ML-r²SCAN gives Be4B2IClO6 [P-1] an estimated band gap of 5.2 eV.

ML-r²SCAN gives ScRh5Ga2 [I4/mmm] a bulk modulus of 208 GPa.

ML-r²SCAN gives rubidium neodymium tungsten oxide (RbNdW2O8) [Pmm2, orthorhombic] a shear modulus of 36 GPa.

ML-r²SCAN predicts that a dilute Pb solute in In [I4/mmm] has a heat of solution from its element of 0.3 eV.

ML-r2SCAN+U+rVV10 predicts that CoCr3Cl12 [C2/m] has an estimated band gap of 1.5 eV.

ML-r²SCAN gives Sr3Au3Al2 intermetallic [Cmcm, orthorhombic] a phonon-limited resistivity at 300 K of 68 μΩ cm.

ML-HSE gives CsFeAlH6 [P312] an estimated band gap of 3.2 eV.

ML-HSE gives CaMg3TiN4 [I41/a] an estimated band gap of 3.6 eV.

ML-r²SCAN gives Au2 Co5 Ge1 Mg2 [P-3, trigonal] a plasma frequency of 3.8 eV.

an ML model of a learned potential predicts that amorphous Si0.88Ta0.12O1.03N0.687 has a density of 3.4 g/cm³.

ML-r2SCAN+U predicts that O12 Pu4 Ru1 Si1 [P-1, triclinic] has an estimated band gap of 0.4 eV.

ML-r²SCAN predicts that the amorphous SiO2/HfO2 interface modified by an oxide layer of 75 at.% Ca and 25 at.% Cs on a cation basis (remark: a learned potential made the glass; this method failed a lab check; the HfO2 is largely crystalline) has a threshold shift of -1.20 V.